{"formula": "BaZr₀.₂₅Ti₀.₇₅O₃/La₀.₅Y₀.₅Al₀.₂₅Lu₀.₇₅O₃ heterostructure grown on KTaO₃(001)", "xc": "an ML model of a dielectric-dependent hybrid with spin–orbit coupling", "remark": "this method failed a lab check", "VBO (BaZr₀.₂₅Ti₀.₇₅O₃ − La₀.₅Y₀.₅Al₀.₂₅Lu₀.₇₅O₃) [eV]": -0.43}
{"formula": "C6H4N2O5", "sg": "P212121", "xc": "ML-DFT-r2SCAN", "hole effective mass [m_0]": 8.6}